# Neural-network predictions for materials that may not exist (not simulated directly)

With ML-r²SCAN, we obtain for Co3Ir in Pmmn a transverse sound velocity of 2.68 km/s.

With ML-r²SCAN+rVV10, we obtain for Ga10H16Ag2I4N4 in P-1 an energy separation between the two highest valence bands of 0.151 eV.

Calculations on orthorhombic Zr<sub>6</sub>CoAg<sub>2</sub>IrRh<sub>2</sub> in No. 64 with ML-r²SCAN yield a net magnetization of 0.024 T.

With ML-r²SCAN+rVV10, we obtain for triclinic TlTeCl<sub>3</sub> in No. 1 a magnetic moment of 0.000 μB/atom.